Surrogate-model predictions

estimated r2SCAN+rVV10 run on tetragonal TaMoN(001) with a rutile-type IrO2(110) overlayer finished: interfacial work of separation = 3.49 J m-2
estimated r2SCAN+rVV10 run on tetragonal CuInS2(110) with a cubic Ca3BiN(110) overlayer finished: interfacial work of separation = 1.1 J m-2
estimated r2SCAN+rVV10 run on cubic LaS(100) with a cubic NiAl(110) overlayer finished: interfacial work of separation = 1.86 J m-2
estimated r2SCAN+rVV10 run on P-3m1 SnSe2(0001) on F-43m AlAs(110) finished: interfacial work of separation = 0.41 J m-2